Estimated by a model fitted to DFT

When a nearest-neighbor pair of an extra, interstitial F atom and an As atom occupying an O site in bixbyite In2O3 is calculated with ML-HSE06, the pair binding energy (As_O(-1) + F_i(-1) → As_O–F_i(-2)) is -0.04 eV. We ran surrogate HSE06 on the Cu_i defect and a single Mg atom replacing C on neighbouring sites in C [Fd-3m] and found that its pair binding energy (Mg_C(-1) + Cu_i(+1) → Mg_C–Cu_i(0)) is 3.41 eV.